# Values estimated by a neural network for real and hypothetical materials

AlGaN2(0001) with a Zr2Ga overlayer by ML-r²SCAN → areal energy density of the interface -0.76 J m⁻²